Approximate values from a learned model for possibly hypothetical materials.

When Pa-3 PdSb2(100) on Cmcm NbB(111) is calculated with ML-r2SCAN+rVV10 (remark: this method failed a lab check), the work of separation is 2.3 J/m².